To the reader: each result here is what a machine-learned model estimates the named functional would give, not a calculation or measurement. Some random noise has been added.

The surrogate HSE06 result for the complex binding energy (sum of the two neutral formation energies minus that of the neutral pair) of a pair of adjacent defects in SiGe comprising N occupying one Si site and an extra B atom between lattice sites is about 3.85 eV.
If you need the binding energy (drop in energy from two distant neutral defects to one neutral pair) for a complex of interstitial Fe and interstitial Cl at nearest-neighbour separation in Ge, surrogate HSE06 gives 0.6 eV.
The surrogate HSE06 data give the overall binding energy for the vacancy-centred Ga2Se2V cluster in germanium (remark: all defects neutral) as about 5.15 eV.
The binding energy (drop in energy from two distant neutral defects to one neutral pair) obtained with surrogate HSE06 for the nearest-neighbour pair of Ta substituting for Si and F at a site normally held by Si in SiGe, ordered as zinc blende (the real alloy is random) is about 2.1 eV.
The entry for substitutional Zn on the Si site directly beside the Zn_Si substitutional defect in SiGe (F-43m) records the surrogate HSE06 pair dissociation energy (energy needed to split the neutral pair into isolated neutral defects) as 0.9 eV.
The surrogate HSE06 functional places the defect-defect binding energy for Zn occupying one Si site and one Ag atom in an interstitial position on neighbouring sites in SiGe, ordered as zinc blende (the real alloy is random) (remark: all defects neutral) at 1.8 eV.
The pair binding energy obtained with surrogate HSE06 for a defect pair in silicon with one vanadium atom in an interstitial position next to an interstitial C atom (remark: all defects neutral) is about 1.9 eV.
Applied to an extra Ni atom between lattice sites and a substitutional Pd atom side by side in silicon, surrogate HSE06 gives the pair binding energy (energy of the isolated neutral defects minus that of the neutral pair) as 1.49 eV.
